Calculated results with some random noise added

When a Hf_Al substitution next to an extra, interstitial N atom in wurtzite AlN (space group P63mc) is calculated with approximate HSE06, the binding energy (positive if they attract) (Fermi level at the valence band's top) is -1.27 eV.